A fitted model's guesses for possibly hypothetical materials (not first-principles results):

Compound & Space group & Method & Electron band mass [m_e] \\
\hline
Sb2O3 & Fd-3m & ML-HSE06 with spin-orbit coupling where it matters, over all directions & 1.0 \\
BGaSeS & P3m1, #156 & ML-r²SCAN+rVV10 & 0.5 \\
K$_3$Re$_2$OCl$_{10}$ & I4/mmm, #139 & ML-r²SCAN+rVV10 & 13 \\
SrMo2O4 & C2 & ML-r2SCAN & 3 \\